Surrogate-model predictions

palladium diselenide (001) deposited on chromium nitride (100) was studied in surrogate r2SCAN+rVV10, where its work of separation equals 0.97 J m-2. tin(101) deposited on strontium uranate (01-12) was studied in surrogate r2SCAN+rVV10 (remark: this method failed a lab check: work of separation), where its work of separation equals 0.9 J m-2. TaNi2(001) deposited on LaCu2(10-11) was studied in surrogate r2SCAN+rVV10, where its work of separation equals 3.23 J m-2. Within surrogate r2SCAN+rVV10, I4/mcm Mo2B(101) on Cmmm Ta5B6(010) is found to have a work of separation of 5.93 J m-2. Zr3Al3C5(0001) deposited on magnesium oxide (100) was studied in surrogate r2SCAN+rVV10 (remark: this method failed a lab check: work of separation), where its work of separation equals 1.22 J m-2. tantalum trisulfide (10-2) deposited on Co2MnSi(111) was studied in surrogate r2SCAN+rVV10, where its work of separation equals 2.25 J m-2. samarium(0001) deposited on molybdenum digermanide (001) was studied in surrogate r2SCAN+rVV10, where its work of separation equals 3.49 J m-2. Within surrogate r2SCAN+rVV10, palladium diarsenide (110) deposited on trinickel phosphide (110) is found to have a work of separation of 2.01 J m-2. P63mc AlN(10-10) on P-6m2 InSe(0001) was studied in surrogate r2SCAN+rVV10, where its work of separation equals 0.43 J m-2. InGaAs2(100) [zincblende (110)] deposited on silica(100) [P41212] was studied in surrogate r2SCAN+rVV10, where its work of separation equals 1.58 J m-2. Within surrogate r2SCAN+rVV10, Pd3Sn(111) deposited on niobium pentoxide (100) (remark: this method failed a lab check: work of separation) is found to have a work of separation of 0.93 J m-2. aluminum(111) deposited on silver(100) was studied in surrogate r2SCAN+rVV10, where its work of separation equals 1.97 J m-2. NdCd(100) deposited on LaRu2(111) was studied in surrogate r2SCAN+rVV10, where its work of separation equals 2.77 J m-2. sodium(111) deposited on calcium metaniobate (100) was studied in surrogate r2SCAN+rVV10 (remark: this method failed a lab check: work of separation), where its work of separation equals 1.17 J m-2. Within surrogate r2SCAN+rVV10, titanium carbide (100) deposited on copper niobium sulfide (110) (remark: this method failed a lab check: work of separation) is found to have a work of separation of 0.9 J m-2. Within surrogate r2SCAN+rVV10, Co2MnSi(110) deposited on dihafnium silicide (001) is found to have a work of separation of 4.12 J m-2. I41/amd Zr9S2(001) on Pm-3m TiRe(100) was studied in surrogate r2SCAN+rVV10, where its work of separation equals 5.78 J m-2. Within surrogate r2SCAN+rVV10, nickel germanide (101) deposited on ditellurium pentoxide (100) (remark: this method failed a lab check: work of separation) is found to have a work of separation of 1.81 J m-2. sodium selenide (110) deposited on scandium fluoride (110) was studied in surrogate r2SCAN+rVV10, where its work of separation equals 0.88 J m-2. Within surrogate r2SCAN+rVV10, tantalum hemicarbide (0001) deposited on BaPd(111) is found to have a work of separation of 2.47 J m-2. Cu3Al(100) deposited on trinickel boride (001) was studied in surrogate r2SCAN+rVV10, where its work of separation equals 3.9 J m-2. Within surrogate r2SCAN+rVV10, Pm-3n Mo3Ge(100) on I4/mmm VNi3(001) is found to have a work of separation of 4.97 J m-2. tantalum carbide (100) deposited on zinc oxide (10-10) was studied in surrogate r2SCAN+rVV10 (remark: this method failed a lab check: work of separation), where its work of separation equals 1.6 J m-2. Within surrogate r2SCAN+rVV10, vanadium aluminum carbide (10-10) deposited on AuZn(100) is found to have a work of separation of 2.3 J m-2. calcium(111) on an antimony trioxide (100) (valentinite structure) substrate was studied in surrogate r2SCAN+rVV10 (remark: this method failed a lab check: a work of adhesion's change between two substrates), where its work of separation equals 0.76 J m-2. gold(100) deposited on dihafnium silicide (101) was studied in surrogate r2SCAN+rVV10, where its work of separation equals 3.63 J m-2. Within surrogate r2SCAN+rVV10, aluminum(100) deposited on discandium carbide (0001) is found to have a work of separation of 2.87 J m-2. tellurium dioxide (110) deposited on calcium tungstate (112) was studied in surrogate r2SCAN+rVV10, where its work of separation equals 0.79 J m-2. Within surrogate r2SCAN+rVV10, molybdenum phosphide (10-11) deposited on lanthanum monotelluride (100) is found to have a work of separation of 1.88 J m-2. Within surrogate r2SCAN+rVV10, P-3m1 Sc2C(0001) on F-43m BP(111)A (remark: this method failed a lab check: work of separation) is found to have a work of separation of 4.48 J m-2. Within surrogate r2SCAN+rVV10, rhenium(10-10) deposited on hafnium carbide (100) is found to have a work of separation of 3.58 J m-2. VNi3(001) deposited on indium niobate (11-1) was studied in surrogate r2SCAN+rVV10 (remark: this method failed a lab check: work of separation), where its work of separation equals 2.63 J m-2.